- Ba2ErMoO6 [P21/c]: ML-r2SCAN+U shifted to the HSE06 gap static refractive index n(0) 2.28
- Ca2 O4 Pt1 Sr1 [I4/m, #87]: ML-r2SCAN shifted to the HSE06 gap static refractive index n(0) 2.13